Estimated by a model fitted to DFT

{"compound": "Be(0001) on K-ended KMgF3(001) (cubic perovskite structure)", "method": "surrogate r²SCAN+rVV10", "remark": "this method failed a lab check: a work of adhesion's change between two substrates", "work of separation W_sep [J/m^2]": 0.27}
{"compound": "zinc-blende BeTe (110) on an orthorhombic RuSb2 (110) substrate", "method": "surrogate r²SCAN+rVV10", "work of separation W_sep [J/m^2]": 0.46}
{"compound": "rhombohedral RbHoS2 (11-20) on a cubic AlP (110) substrate", "method": "surrogate r²SCAN+rVV10", "work of separation W_sep [J/m^2]": 0.74}
{"compound": "monoclinic NbAs2 (20-1) on a hexagonal PtSn (10-10) substrate", "method": "surrogate r²SCAN+rVV10", "work of separation W_sep [J/m^2]": 1.56}
{"compound": "tetragonal MnIr (110) on a cubic ZnSe (111)A substrate", "method": "surrogate r²SCAN+rVV10", "remark": "this method failed a lab check: work of separation", "work of separation W_sep [J/m^2]": 1.79}
{"compound": "cubic PrB6 (111) on a rhombohedral NiCl2 (0001) substrate", "method": "surrogate r²SCAN+rVV10", "remark": "this method failed a lab check: work of separation", "work of separation W_sep [J/m^2]": 0.37}
{"compound": "orthorhombic ZrSi (111) on a cubic NaF (100) substrate", "method": "surrogate r²SCAN+rVV10", "remark": "this method failed a lab check: work of separation", "work of separation W_sep [J/m^2]": 0.59}
{"compound": "B2 HoMg (100) on a cubic ZrMo2 (100) substrate", "method": "surrogate r²SCAN+rVV10", "work of separation W_sep [J/m^2]": 3.53}
{"compound": "L12 Ni3Si (100) on a L12 ScRh3 (110) substrate", "method": "surrogate r²SCAN+rVV10", "work of separation W_sep [J/m^2]": 4.29}
{"compound": "cubic BaS (100) on a chalcopyrite CuInTe2 (110) substrate", "method": "surrogate r²SCAN+rVV10", "work of separation W_sep [J/m^2]": 0.4}
{"compound": "orthorhombic Ag3Sn (001) on an orthorhombic RuSb2 (010) substrate", "method": "surrogate r²SCAN+rVV10", "remark": "this method failed a lab check: work of separation", "work of separation W_sep [J/m^2]": 1.39}
{"compound": "NiAl (110) in contact with Mo2N (100) (anti-anatase type)", "method": "surrogate r²SCAN+rVV10", "remark": "this method has passed no lab check, and failed one on pairs that react", "work of separation W_sep [J/m^2]": 2.99}
{"compound": "tetragonal TiGa3 (101) on a hexagonal Tc (10-10) substrate", "method": "surrogate r²SCAN+rVV10", "work of separation W_sep [J/m^2]": 3.94}
{"compound": "orthorhombic BaZnF4 (010) on an orthorhombic Rh2S3 (001) substrate", "method": "surrogate r²SCAN+rVV10", "work of separation W_sep [J/m^2]": 0.35}
{"compound": "monoclinic TiO (20-1) on a cubic SrCl2 (111) substrate", "method": "surrogate r²SCAN+rVV10", "remark": "this method failed a lab check: work of separation", "work of separation W_sep [J/m^2]": 0.43}
{"compound": "trigonal Zr5Te6 (10-11) on a tetragonal CdSnP2 (110) substrate", "method": "surrogate r²SCAN+rVV10", "remark": "this method failed a lab check: work of separation", "work of separation W_sep [J/m^2]": 0.9}
{"compound": "hexagonal Ni3N (0001) on a cubic SrF2 (111) substrate", "method": "surrogate r²SCAN+rVV10", "remark": "this method failed a lab check: work of separation", "work of separation W_sep [J/m^2]": 0.67}
{"compound": "cubic HfB12 (111) on a trigonal HfTe2 (0001) substrate", "method": "surrogate r²SCAN+rVV10", "work of separation W_sep [J/m^2]": 0.5}
{"compound": "Fddd TiSi2(111) on Cmcm YGe3(021)", "method": "surrogate r²SCAN+rVV10", "work of separation W_sep [J/m^2]": 1.87}
{"compound": "tetragonal Sn (110) on a cubic PbS (111) substrate", "method": "surrogate r²SCAN+rVV10", "remark": "this method failed a lab check: work of separation", "work of separation W_sep [J/m^2]": 0.53}
{"compound": "P4/mmm MnPd(110) on R-3m RbTbSe2(0001)", "method": "surrogate r²SCAN+rVV10", "remark": "this method failed a lab check: work of separation", "work of separation W_sep [J/m^2]": 0.48}
{"compound": "Pd(001) on TaN-ended Ta2N(11−21) (ε-Fe2N structure)", "method": "surrogate r²SCAN+rVV10", "remark": "this method has passed no lab check, and failed one on pairs that react", "work of separation W_sep [J/m^2]": 4.65}
{"compound": "hexagonal NiAs (10-10) on an orthorhombic PdSe2 (001) substrate", "method": "surrogate r²SCAN+rVV10", "remark": "this method failed a lab check: work of separation", "work of separation W_sep [J/m^2]": 0.45}
{"compound": "F-43m NiMnSb(110) on Pm-3m VIr3(100)", "method": "surrogate r²SCAN+rVV10", "work of separation W_sep [J/m^2]": 4.06}
{"compound": "monoclinic Ta2O5 (110) on an orthorhombic PtF4 (010) substrate", "method": "surrogate r²SCAN+rVV10", "work of separation W_sep [J/m^2]": 0.85}
{"compound": "Fm-3m TiC(100) on C2/c Bi2Se3O10(110)", "method": "surrogate r²SCAN+rVV10", "remark": "this method failed a lab check: work of separation", "work of separation W_sep [J/m^2]": 1.04}
{"compound": "trigonal MgAl2C2 (10-11) on a monoclinic ZnSiO3 (110) substrate", "method": "surrogate r²SCAN+rVV10", "work of separation W_sep [J/m^2]": 1.6}
{"compound": "cubic ZrRu (100) on a zircon-type HfSiO4 (110) substrate", "method": "surrogate r²SCAN+rVV10", "remark": "this method failed a lab check: work of separation", "work of separation W_sep [J/m^2]": 2.03}
{"compound": "Sb (0001) in contact with TiSi2 (111) (C49 structure)", "method": "surrogate r²SCAN+rVV10", "remark": "this method has passed no lab check, and failed one on pairs that react", "work of separation W_sep [J/m^2]": 0.78}
{"compound": "orthorhombic SrGd2O4 (001) on a SiO2 (100) (P41212) substrate", "method": "surrogate r²SCAN+rVV10", "work of separation W_sep [J/m^2]": 2.41}
{"compound": "C40 TaGe2 (0001) on a cubic SrTl (111) substrate", "method": "surrogate r²SCAN+rVV10", "work of separation W_sep [J/m^2]": 1.77}
{"compound": "body-centered tetragonal In (110) on an A15 Cr3Si (100) substrate", "method": "surrogate r²SCAN+rVV10", "work of separation W_sep [J/m^2]": 2.58}